ML-DFT-r2SCAN predicts that MgIn14Sn (Amm2, no. 38) has an estimated Eg (with SOC) of 0.00 eV.